Properties predicted by machine learning (not first-principles results).

Calculations on amorphous As34Zr12Se21Te33 with ML-r²SCAN (remark: a learned potential made the glass) yield a static relative permittivity of 20.

Calculations on amorphous Ti38Hg23H22Si17 at 1.845 g/cm³ with ML-r²SCAN (remark: a learned potential made the glass) yield a static relative permittivity of 16.

Calculations on amorphous Sb37Hf6Se29Te28 with ML-r²SCAN (remark: a learned potential made the glass) yield a static relative permittivity of 36.

Calculations on a-Ge₅₃Sb₁₆Ba₃₁ with ML-r²SCAN (remark: a learned potential made the glass) yield a static relative permittivity of 22.

With ML-r²SCAN, we obtain for amorphous Si47Al34Mg19 oxide (remark: a learned potential made the glass) a static relative permittivity of 6.3.

Calculations on a-Si₅₅B₄₅ (2.449 g/cc) with ML-r²SCAN (remark: a learned potential made the glass) yield a static relative permittivity of 21.

Calculations on amorphous 52.7Sc₂O₃–47.3ZrO₂ (mol%) with ML-r²SCAN (remark: a learned potential made the glass) yield a static relative permittivity of 22.

Calculations on amorphous 90.1ZrO₂–6.6Bi₂O₃–3.3La₂O₃ (mol%) with ML-r²SCAN (remark: a learned potential made the glass) yield a static relative permittivity of 25.

With ML-r²SCAN, we obtain for amorphous Cr57La35Ta8 oxide (remark: a learned potential made the glass) a static relative permittivity of 16.

Calculations on amorphous 40SiO₂–32BaO–28HfO₂ (mol%) with ML-r²SCAN (remark: a learned potential made the glass) yield a static relative permittivity of 11.

With ML-r²SCAN, we obtain for amorphous 87Al₂O₃–13P₂O₅ (mol%) (remark: a learned potential made the glass) a static relative permittivity of 8.

Calculations on a-Hf₀.₉₂Y₀.₀₈O₁.₃₃N₀.₄₂ with ML-r²SCAN (remark: a learned potential made the glass) yield a static relative permittivity of 22.

With ML-r²SCAN, we obtain for amorphous 68.3BaO–22Al₂O₃–9.8ZrO₂ (mol%) (remark: a learned potential made the glass) a static relative permittivity of 14.

With ML-r²SCAN, we obtain for a-Y₀.₅₄Si₀.₃₅Al₀.₁₁O₁.₂₁₈N₀.₃₀₅ (remark: a learned potential made the glass) a static relative permittivity of 14.

Calculations on amorphous W19S67Te9Se5 with ML-r²SCAN (remark: a learned potential made the glass) yield a static relative permittivity of 10.

Calculations on a-Hf₀.₉₁Lu₀.₀₉O₀.₇₈₂N₀.₇₈₂ with ML-r²SCAN (remark: a learned potential made the glass) yield a static relative permittivity of 24.

With ML-r²SCAN, we obtain for amorphous 76.7HfO₂–15.5WO₃–3.6Ta₂O₅–4.1TiO₂ (mol%) (remark: a learned potential made the glass) a static relative permittivity of 17.

With ML-r²SCAN, we obtain for amorphous Zr57Si35Mg8 oxide (remark: a learned potential made the glass) a static relative permittivity of 14.

Calculations on amorphous Sn43Zr29N15In13 oxide with ML-r²SCAN (remark: a learned potential made the glass) yield a static relative permittivity of 16.

Calculations on amorphous Zr47Al36B17 oxynitride with 33% N with ML-r²SCAN (remark: a learned potential made the glass) yield a static relative permittivity of 17.

With ML-r²SCAN, we obtain for amorphous 82.4HfO₂–8.8La₂O₃–8.8Al₂O₃ (mol%) (remark: a learned potential made the glass) a static relative permittivity of 19.

With ML-r²SCAN, we obtain for a-Al₄₄C₂₈P₂₈ (2.359 g/cc) (remark: a learned potential made the glass) a static relative permittivity of 14.

With ML-r²SCAN, we obtain for amorphous 63.4GeO₂–27.3TiO₂–6.6La₂O₃–2.7Bi₂O₃ (mol%) (remark: a learned potential made the glass) a static relative permittivity of 13.

Calculations on amorphous 57SiO₂–30GeO₂–13CaO (mol%) with ML-r²SCAN (remark: a learned potential made the glass) yield a static relative permittivity of 5.7.

Calculations on amorphous 59.2MgO–18.3Al₂O₃–22.5SiO₂ (mol%) with ML-r²SCAN (remark: a learned potential made the glass) yield a static relative permittivity of 8.

With ML-r²SCAN, we obtain for amorphous 74SnO₂–26GeO₂ (mol%) (remark: a learned potential made the glass) a static relative permittivity of 13.

Calculations on a-Si₀.₆Zr₀.₄O₀.₈₉₈N₀.₇₃₅ with ML-r²SCAN (remark: a learned potential made the glass) yield a static relative permittivity of 13.

With ML-r²SCAN, we obtain for amorphous 40TiO₂–39HfO₂–21GeO₂ (mol%) (remark: a learned potential made the glass) a static relative permittivity of 18.

Calculations on amorphous 83.8SnO₂–11.7In₂O₃–4.5ZrO₂ (mol%) with ML-r²SCAN (remark: a learned potential made the glass) yield a static relative permittivity of 15.

With ML-r²SCAN, we obtain for a-B₀.₆₁Ti₀.₃₉O₀.₇₁₁N₀.₆₅₆ (remark: a learned potential made the glass) a static relative permittivity of 13.

Calculations on amorphous 45.6SnO₂–24.4MgO–11.1Bi₂O₃–18.9ZnO (mol%) with ML-r²SCAN (remark: a learned potential made the glass) yield a static relative permittivity of 16.

Calculations on amorphous Au60Zr17Ti15Nb8 oxide with ML-r²SCAN (remark: a learned potential made the glass) yield a static relative permittivity of 20.